{"compound": "Ir7GaZn10Y3", "space_group": "Pm", "system": "(100) surface", "method": "ML-DFT (r2SCAN)", "work function Φ [eV]": 3.96}